K6BaCu3Sn4O15 (P-1)
functional: ML-r2SCAN
me*: 6.2 m₀